The numbers that follow are not calculations or measurements: all are machine-learned estimates of what the specified method would give. Some random noise has been added.

Turning to an overlayer of Zn(0001) on TaB(111) with Si at a coverage of 1/2 ML at the buried interface (remark: not checked against measurements), the ML-predicted r²SCAN relaxed work of separation (cost per unit area of detaching the film, with the impurity on the more favourable face) amounts to 1.0 J/m2.
Turning to Ag(111) on ZrN(001) with C at a coverage of 0.13 ML where the two meet (remark: this method has passed no lab check, and failed one on pairs that react), the ML-predicted r²SCAN+rVV10 interfacial work of separation (both surfaces relaxed, impurity retained by the one that binds it more strongly) amounts to about 1.7 J/m2.
With ML-predicted r²SCAN, the work of separation for the Pt(111)/Al$_{2}$SiO$_{5}$(101) stack with an amount of F equivalent to 0.83 ML between the layers (remark: not checked against measurements) is 0.6 J/m2.
The relaxed work of separation obtained with ML-predicted r²SCAN for Sn(100) in contact with MoB(110) across an interface containing 2.7 atoms/nm² of O (remark: not checked against measurements) is 1.16 J/m2.
Turning to Au(111) on Ti-terminated TiB$_{2}$(0001) with 3.6e14 B atoms per square centimetre trapped beneath the film (remark: this method has passed no lab check, and failed one on pairs that react), the ML-predicted r²SCAN+rVV10 work of adhesion (energy per area to part the interface into relaxed surfaces, leaving the impurity where the energy is lower) amounts to 4.5 J/m2.
Entry for the Ir(111)/OsB$_{2}$(110) interface after the addition of Mn at an areal density of 4.5 nm^-2 (remark: not checked against measurements): ML-predicted r²SCAN relaxed film-substrate work of separation = about 3.6 J/m2.
Modelling the Mg(0001)/TiB(101) interface with 7.8e14 atoms/cm² of H (remark: not checked against measurements) with ML-predicted r²SCAN, one finds that the work of separation (relaxed, with the impurity staying on whichever surface gives the lower energy) is 1.5 J/m2.
In the case of an interface holding B impurities at 1.1e15 cm⁻² between Na(110) and TaN-terminated ε-TaN-type TaN(0001) (remark: this method has passed no lab check, and failed one on pairs that react), the relaxed work of separation (impurity left on the energetically preferred surface) from ML-predicted r²SCAN+rVV10 is about 1.84 J/m2.
ML-predicted r²SCAN+rVV10 predicts the interfacial work of separation (both surfaces relaxed, impurity retained by the one that binds it more strongly) for an interface holding 0.44 ML of Cl between Sb(0001) and TiSi(210) (remark: this method has passed no lab check, and failed one on pairs that react) to be 0.43 J/m2.
We report the ML-predicted r²SCAN+rVV10 work of adhesion (energy per area to part the interface into relaxed surfaces, leaving the impurity where the energy is lower) for the Rh(111)/MgO(110) boundary decorated with an amount of Si equivalent to 0.75 ML (remark: this method failed a lab check: a work of adhesion's change between two substrates) as 2.4 J/m2.
ML-predicted r²SCAN relaxed work of separation (impurity left on the energetically preferred surface) for the Ir(001)/YVO$_{4}$(100) interface with N at 0.17 monolayer coverage (remark: not checked against measurements): 0.7 J/m2.
With ML-predicted r²SCAN, the relaxed adhesion energy (work per area to split the interface, minimized over which surface keeps the impurity) for Na(110) on Si-terminated CoSi(111) with 7.5 atoms of H per square nanometre trapped beneath the film (remark: not checked against measurements) is about 1.16 J/m2.
The predicted relaxed work of separation (cost per unit area of detaching the film, with the impurity on the more favourable face) for Nb(110)/Pb-terminated PbTiO$_{3}$(100) with 1.2e15 F atoms per square centimetre between film and substrate (remark: this method failed a lab check: a work of adhesion's change between two substrates), using ML-predicted r²SCAN+rVV10, is 0.29 J/m2.
Evaluating the work of separation (relaxed, with the impurity staying on whichever surface gives the lower energy) for La(111) deposited over a sheet density of 1.1e15 N atoms per cm² on Ti$_{2}$N(101) (remark: not checked against measurements) with ML-predicted r²SCAN gives about 2.6 J/m2.
As for Al(111) on SrF$_{2}$(110) with 2.8 atoms/nm² of H where the two meet (remark: this method failed a lab check: a work of adhesion's change between two substrates), the work of separation (relaxed separated slabs minus the joined interface, per unit area, with the impurity on its preferred side) with ML-predicted r²SCAN+rVV10 comes out at 0.5 J/m2.
The short answer is that the ML-predicted r²SCAN+rVV10 relaxed separation work for the interface between Ga(010) and W$_{2}$C(111) containing 2.0e14 atoms/cm² of B (remark: this method has passed no lab check, and failed one on pairs that react) is 2.7 J/m2.
In this work, the relaxed separation work for the Al(111)-on-tetragonal zirconia-type HfO$_{2}$(001) interface carrying F at a dose of 5.5e14 cm^-2 (remark: this method failed a lab check: a work of adhesion's change between two substrates) at the ML-predicted r²SCAN+rVV10 level is 1.6 J/m2.
The table lists the ML-predicted r²SCAN+rVV10 relaxed film-substrate work of separation for a film of Sb(0001) on TaN-terminated Ta$_{2}$N(-12-11) with 9.8 N atoms per square nanometre at the interface (remark: this method has passed no lab check, and failed one on pairs that react) as 0.3 J/m2.
